Surrogate-model predictions

According to surrogate HSE06, F incorporated on the O sublattice next to the vanadium interstitial in monoclinic hafnium(IV) oxide has a binding energy of the complex ((F(O)–vanadiumᵢ)[+3] formed from F(O)[+1] + vanadiumᵢ[+2], positive means attraction) of -0.46 eV.
At the ML-estimated HSE06 level, Sn at a Si site beside substitutional P on the Si sublattice in β-Si3N4 (remark: shallow levels aren't counted) shows a transition level below conduction band (-3/-5) of 0.15 eV.
At the estimated HSE06 level, the Ti_Ga-Cr_i complex in crystalline InGaZnO4, with Ga and Zn ordered in rows (remark: shallow levels aren't counted) shows an energy of the +2/+1 transition above the valence band top of 2.32 eV.
According to estimated HSE06, a complex of Zn substituting for Mo and a Na interstitial in molybdenite (MoS2) (space group P63/mmc) (remark: shallow levels aren't counted) has an energy of the 0/-1 transition above the valence band top of 0.17 eV.
At the ML-predicted HSE06 level, the -3 state of vacancy-assisted Lu on B sites (with V_B) in BN (zinc-blende) shows a long-range migration barrier of 3.64 eV.
According to ML-HSE06, the Ca_Al-Fe_Al complex in α-Al2O3 (remark: shallow levels aren't counted) has a E(-1/-2) − E_VBM of 4.8 eV.
At the surrogate HSE06 level, substitutional B on the Ga site next to B occupying one Ga site in wurtzite GaN shows an energy released by the reaction B_Ga(0) + B_Ga(+1) → B_Ga–B_Ga(+1) of 0.51 eV.
At the ML-HSE06 level, the Cu_Zn-Cu_Zn complex in wurtzite ZnO (space group P63mc) shows a binding energy evaluated at the conduction band's bottom of 0.22 eV.